Estimated by a model fitted to DFT

a film of tetragonal Nb5Si3(110) on cubic GeTe(110) was studied in ML-r²SCAN+rVV10 (remark: this method failed a lab check: work of separation), where its interfacial work of separation equals 2.51 J m⁻².
a film of rhombohedral NaYS2(0001) on trigonal La2O2S(0001) was studied in ML-r²SCAN+rVV10, where its interfacial work of separation equals 0.6 J m⁻².
SnO2(100) (rutile structure) covered by Sc(0001) was studied in ML-r²SCAN+rVV10 (remark: this method failed a lab check: a work of adhesion's change between two substrates), where its interfacial work of separation equals 6.07 J m⁻².
Within ML-r²SCAN+rVV10, a film of bixbyite-type Pr2O3(110) on monoclinic LaTaO4(100) is found to have an interfacial work of separation of 2 J m⁻².